Approximate values from a learned model for known or invented materials (not first-principles results):

[ML-r²SCAN] AsO15P3Sb2 (No. 1): h⁺ polaron binding energy = 443 meV
[ML-r2SCAN+rVV10 and r2SCAN] KSrAs (P63mc): h⁺ polaron binding energy = 47 meV
[ML-r2SCAN+rVV10 and r2SCAN] S9Sn3Te3Tl8 (No. 14): h⁺ polaron binding energy = 34 meV
[ML-r²SCAN] As3BiCa3 (No. 62): h⁺ polaron binding energy = 19.0 meV